Estimates, from a fitted model

Columns: ML-estimated longitudinal sound velocity [m/s]; ML-estimated Debye characteristic temperature [K]; ML-estimated highest Γ-point phonon frequency [cm⁻¹]; ML-estimated thermal conductivity [W/(cm K)]
KCdBr₃ 2756, 155, 192, 0.0056
Ag₁.₉₉Te₀.₆O₀.₄ 3113, 150, 349, 0.00383
Ba₂CdSb₂ 3232, 181, 148, 0.0082
Ga₀.₆Au₀.₄Cl₃ 2379, 140, 452, 0.0123
tetragonal Ca₀.₈Sr₀.₂Co₁.₉As₂ (I4/mmm) 4617, 271, 281, 0.138
Al₀.₄Ir₀.₆ 5195, 354, 373, 0.296
Ni₄As₈.₈Sn₃.₂ 4650, 274, 259, 0.136
Cu1.79Ni0.21O 4755, 203, 616, 0.0370
Be₂SiGeP₄ 7907, 589, 611, 0.352
KLa₃Sc₅NO₁₅ 6876, 511, 908, 0.0236
Au₀.₉₁Pt₀.₀₉ 3268, 168, 151, 1.49
CrSiSe3 3635, 262, 563, 0.0196
YAsPt 4370, 264, 206, 0.089
Pr2Mn3Ni9P7 5939, 404, 416, 0.057
FeTe₀.₃₆₈S₀.₅₅₂ 3800, 242, 373, 0.0276
Na₅DySnSb₃As 3298, 209, 231, 0.0086
Mg₂.₉₆Y₀.₀₄Sb₂ 3893, 226, 250, 0.0156
Ba₀.₉₂Ni₄Sb₁₀.₄₇Sn₁.₅₃ 4206, 253, 220, 0.103
Sc3Al5O12 9594, 824, 866, 0.108
Ba₀.₉₂Ni₄Sb₃.₀₁Sn₈.₉₉ 4159, 257, 209, 0.179
terbium trihydride 5335, 430, 1524, 0.062
Sr₅SnTe₂S₅ 3975, 236, 322, 0.0077
Li₂CeP₁.₈₄As₀.₁₆ 5318, 372, 412, 0.0346
Hf₀.₇Sc₀.₃ 3828, 245, 172, 0.168